Machine-learning estimates, not calculations

carbon (C) (Fd-3m, #227), interstitial vanadium diffusion, diamond-cubic, 3+ charge state by ML-predicted r²SCAN => migration barrier 2.34 eV
monoclinic ZrO2, one C atom in place of a host Zr atom in the first coordination shell of one Cu atom in an interstitial position by estimated HSE06 => reaction energy gain for C_Zr(-2) + Cu_i(+1) → C_Zr–Cu_i(-1) 2.37 eV
alpha-GaN, complex of one Li atom in an interstitial position and C occupying one Ga site at nearest-neighbour separation by surrogate HSE06 (remark: shallow levels aren't counted) => +1/0 thermodynamic level (from VBM) 2.9 eV
Hf0.5Zr0.5O2 in hafnia's polar orthorhombic form, with Hf and Zr in alternate (001) planes, Fe on Hf's site next to interstitial Mn by ML-estimated HSE06 => binding energy (positive if they attract) (between neutral defects) 3.85 eV
polar orthorhombic HfO2, Mg_Hf-Na_i pair by surrogate HSE06 => binding energy (positive if they attract) (Fermi level at mid-gap) 1 eV
4H-SiC, substitutional Ga on the C sublattice paired with a P_Si substitution by surrogate HSE06 => binding energy (positive if they attract) (Ga_C(0) + P_Si(+1) → Ga_C–P_Si(+1)) 0.83 eV
wurtzite AlN (P63mc), O interstitial paired with substitutional Ga on the Al site at nearest-neighbour distance by estimated HSE06 => binding energy (positive if they attract) (Ga_Al(0) + O_i(-2) → Ga_Al–O_i(-2)) 0.05 eV
zinc-blende CdTe (F-43m), Ge substituting for Cd and the Ni_i defect on neighbouring sites by surrogate HSE06 => binding energy for E_F pinned at mid-gap 0.19 eV
theta-Al2O3 (C2/m), empty Al lattice site directly beside Ta substituting for Al by surrogate HSE06 => binding energy (positive if they attract) (Ta_Al(+2) + v_Al(-2) → Ta_Al–v_Al(0)) 2.36 eV
bixbyite Sc2O3, Li on Sc's site next to interstitial Cl by ML-estimated HSE06 (remark: shallow levels aren't counted) => transition level above valence band (0/-1) 1.42 eV
crystalline InGaZnO4, with Ga and Zn ordered in rows, Sr_Ga-Sr_Zn pair by ML-HSE06 => binding energy with the Fermi level at the conduction band's bottom 0.11 eV
silicon, one O atom in an interstitial position as a nearest neighbour of interstitial Cr by ML-predicted HSE06 => reaction energy gain for Cr_i(+1) + O_i(0) → Cr_i–O_i(+1) 0.53 eV
SiGe, ordered as zinc blende (the real alloy is random), C on Si's site next to F on Si's site by ML-estimated HSE06 => complex binding energy, C_Si(0) + F_Si(+3) → C_Si–F_Si(+3) 0.32 eV
quartz-type GeO2, nitrogen on the oxygen site next to a strontium atom occupying a germanium site by estimated HSE06 => complex binding energy for total charge +2 3.51 eV
germanium, In replacing a Ge atom paired with a Zn atom occupying a Ge site by estimated HSE06 => energy released by the reaction In_Ge(-1) + Zn_Ge(-2) → In_Ge–Zn_Ge(-3) -0.88 eV
2H-WS2 (P63/mmc), Cu on W's site next to a vacancy of S by ML-HSE06 => binding energy (Fermi level at the conduction band's bottom) 0.38 eV
fluorite CaF2, Ba on the Ca sublattice directly beside substitutional W on the Ca site by estimated HSE06 => equilibrium binding energy at the conduction band's bottom 0.32 eV
cubic InP (F-43m), nearest-neighbor pair of a vacancy on the In site and substitutional Zr on the In sublattice by surrogate HSE06 => binding energy (attraction positive) for Zr_In(+1) + v_In(-3) → Zr_In–v_In(-2) 1 eV
rhombohedral LaAlO3 (R-3c), Fe replacing a La atom next to Mg in place of one Al atom by surrogate HSE06 (remark: shallow levels aren't counted) => energy of the -1/-2 transition above the valence band top 2.84 eV
anatase TiO2, complex of N at an O site and a Zn_Ti substitution by ML-predicted HSE06 => binding energy (positive if they attract) (N_O(+7) + Zn_Ti(-2) → N_O–Zn_Ti(+5)) 2.45 eV
hexagonal BN, substitutional boron on the nitrogen sublattice next to iodine in place of one nitrogen atom by estimated HSE06 => binding energy of the pair in charge state -1 1.73 eV
β-Si3N4 (P63/m), Ge_Si-P_Si complex by ML-HSE06 => energy lowering upon pairing, Ge_Si(0) + P_Si(-1) → Ge_Si–P_Si(-1) 0.29 eV
GaAs, complex formed by an interstitial vanadium atom and an interstitial fluorine atom by ML-predicted HSE06 => pairing energy (energy released on pairing) for (F_i-vanadium_i)^0 formed from F_i^-1 + vanadium_i^+1 0.72 eV
α-quartz SiO2 (P3221), nearest-neighbor pair of substitutional magnesium on the silicon sublattice and a Br_O substitution by ML-HSE06 => binding energy (positive if they attract) (Br_O(+1) + Mg_Si(0) → Br_O–Mg_Si(+1)) 3.24 eV